Estimates, from a fitted model

# ML-estimated thermal conductivity [W/m·K]
CuIn0.3Sn1.7S4 is 1.4
MnP2O4 (C2/m) is 3.4
Cu3NbS3.26Te0.74 is 2.6
ZnRu2Bi4 is 2.3
Ag2SiS3 is 0.27
AsBr3O is 0.9
Li2Ge0.3Sn0.7S3 is 3.2
AlCs3In2P4 is 1.2
Ca4ErAl3O10 is 2.1
Mn2ZrS4 is 1.9
KCdSb is 1.6
BaMg2As2 is 4.9
Al0.35Ga0.65N is 33
MgBiSe is 1.7
La2AlGaW2O10 is 3.0
Sr3Lu7ClO13 is 2.2
HfNi4Sb2 is 9
LiYb0.14Lu0.86F4 is 3.5
Cs2TiTeO6 is 1.4
Dy6FeGe2 is 1.4
Li3BiS3 is 0.9
W0.9Mo0.1C is 90
Sc0.8Bi1.2Si2O7 is 2.1
Mo0.9Nb0.1S2 is 33